Estimates, from a fitted model

Hi all, just a reminder that the ML-estimated Poisson's ratio of La0.36Ho2.64NbO7 is 0.29.

Hi all, just a reminder that the ML-estimated volume per atom of PrSn12AsSe7S9 is 25.6 Å³.

Hi all, just a reminder that the ML-estimated band gap of La0.9Pr0.1TiO3 is 0.16 eV.

Hi all, just a reminder that the ML-estimated lattice part of the thermal conductivity of NbFeSn is 3.6 W/(m K).

Hi all, just a reminder that the ML-estimated bulk modulus B of NAg4As4O6Br is 59 GPa.

Hi all, just a reminder that the ML-estimated thermal conductivity of P4/nmm In2O is 12.6 W/mK.

Hi all, just a reminder that the ML-estimated band gap of YMnAl0.06PO0.94 is 0.77 eV.

Hi all, just a reminder that the ML-estimated work function φ of ZrAu0.03Ge0.97 is 3.66 electron volts.

Hi all, just a reminder that the ML-estimated lattice constant c of P6/mmm Ti0.78Hf0.22Ge2 is 3.53 Å.

Hi all, just a reminder that the ML-estimated thermal conductivity of Fm-3m Au0.94Ga0.06 is 111 W/mK.

Hi all, just a reminder that the ML-estimated Debye θ of K2BeI4 is 130 K.

Hi all, just a reminder that the ML-estimated bulk modulus B of NdFe0.5Bi0.5O3 is 130 GPa.